These calculated values have been blurred a little, so none is exact.

The value we adopt for the approximate DFT-r2SCAN E_rel (lowest found at r = 3.83 Å, q = +1, zero at the nearest pair) of C on O's site next to W on In's site in bixbyite In2O3 (Ia-3) (remark: a level of C_O–W_In may be missing) is 0.9 eV.
This section concerns a pair made of a missing F atom and a missing F atom (v_F–v_F) in CaF2 (Fm-3m, no. 225), whose E_rel (lowest found at r = 4.71 Å, q = +2, zero at the nearest pair) in approximate DFT-r2SCAN is -0.36 eV.
For a pair made of a substitutional As impurity and a substitutional Sb impurity (As_Ge–Sb_Ge) in diamond-cubic Ge (Fd-3m, no. 227), we find the approximate DFT-r2SCAN E_rel (lowest found at r = 4.01 Å, q = +2, zero at the nearest pair) to be -0.13 eV.
For a pair made of a substitutional Al impurity and a substitutional Sn impurity (Al_C–Sn_C) in diamond (C), the E_rel (lowest found at r = 3.56 Å, q = -1, zero at the nearest pair) expected from approximate DFT-r2SCAN is -1.64 eV.
For a pair made of substitutional C on the O site and substitutional Y on the Hf site (C_O–Y_Hf) in ordered Hf0.5Zr0.5O2 (Pc, no. 7, atomically ordered alloy), we find the approximate DFT-r2SCAN E_rel (lowest found at r = 4.43 Å, q = -3, zero at the nearest pair) to be -0.29 eV.
The approximate DFT-r2SCAN E_rel (lowest found at r = 4.75 Å, q = 0, zero at the nearest pair) for a pair made of substitutional F on the O site and substitutional Sc on the Hf site (F_O–Sc_Hf) in HfO2 (Pca2_1, no. 29) is 0.14 eV.
If approximate DFT-r2SCAN is used for a pair made of a substitutional S impurity and a substitutional Zn impurity (S_Si–Zn_Si) in diamond cubic Si (Fd-3m, no. 227), the resulting E_rel (lowest found at r = 4.52 Å, q = 0, zero at the nearest pair) is about 1.36 eV.
[approximate DFT-r2SCAN] The E_rel (lowest found at r = 4.24 Å, q = -3, zero at the nearest pair) for a pair made of substitutional Ca on the Hf site and substitutional N on the O site (Ca_Hf–N_O) in baddeleyite-type HfO2 is -0.36 eV.
Estimated E_rel (lowest found at r = 4.02 Å, q = -4, zero at the nearest pair) for a pair made of substitutional C on the O site and substitutional Mg on the Hf site (C_O–Mg_Hf) in ferroelectric orthorhombic HfO2 (approximate DFT-r2SCAN): -0.51 eV.
The E_rel (lowest found at r = 4.87 Å, q = +3, zero at the nearest pair) that approximate DFT-r2SCAN assigns to Nb on Hf's site next to a vacancy of O in monoclinic HfO2 (P21/c) is 0.23 eV.
Note that the approximate DFT-r2SCAN E_rel (lowest found at r = 3.65 Å, q = +1, zero at the nearest pair) for S on O's site next to Ti on Ga's site in beta-Ga2O3 (C2/m) is about -0.36 eV.
